Estimates, from a fitted model

# ML-estimated band gap [eV]; ML-estimated low-frequency dielectric constant; ML-estimated shear modulus [GPa]; ML-estimated volume per atom [Å³]; ML-estimated melting point [K]
ZnYbRbS3: 2.59 10 18.9 24.7 1500
As4Ga4HgS: 1.12 15 36.7 23.0 1200
GaKZr2O6: 4.87 20 69 13.57 2000
Zn0.55Cd0.45MoO4: 3.61 9 27.9 13.93 1300
AlFeLu2O6: 2.47 20 95 10.75 2000
V2TiBa4Se11: 0.54 19 16.6 26.8 1400
Sr2NiMo0.9Nb0.1O6: 2.12 19 62 12.15 2000
InHg3Se2Br6: 2.52 15 7.9 31.0 610
ZnLiSeS4: 2.30 10 15.9 21.2 720
InSmBa2S5: 2.85 16 26.1 26.8 1600
CsPbBr1.6Cl1.4: 2.56 25 8.0 37.0 790
Sn0.2Pb0.8AgAsS3: 1.82 27 13.8 23.2 800
DyTl3S6: 1.50 24 15.1 25.6 960
Ag0.564Mn0.81O6Os1.17Sr0.376: 1.20 10 26.5 13.96 1000
Au2PtF12 [P-4m2]: 2.03 4.4 12.3 13.76 520
GdTb2Cs3Te6: 2.15 12 15.5 39.5 1600
InK2Fe4O3: 0.98 14 31.4 16.14 1200
K2.4Li0.6Sb: 1.20 11 8.0 37.2 940
MnPS: 1.04 20 73 15.31 1300
Cs3Sb1.48Bi0.52I9: 1.88 14 6.7 46.3 880
HoI2.85F0.15: 3.43 7.4 8.9 40.5 1100
SnMn2HfO7: 1.77 20 79 11.31 1800
MgHfN2: 2.58 37 154 11.11 2800
NaBr0.06Cl0.94: 8.08 5.8 14.1 22.8 1000
Sr3Si2Ge6N4O13: 4.56 9 51 13.56 1600
K0.9Cs0.1SnAsS5 [Pbam]: 2.13 13 11.4 26.4 800
AgRb2IBr2: 3.35 6.7 6.8 37.2 730
Sm1.8Ce0.2S3: 2.00 20 37.0 23.0 1900
Na2MgGe0.13Si0.87O4: 5.61 6.9 36.4 12.64 1600
Sb0.4Nb0.6PO4: 2.79 17 29.9 14.58 1100
SmSBr [P4/nmm]: 3.07 13 18.1 27.7 1500
Sb3I0.94Cl0.06O4: 2.59 18 18.2 20.3 950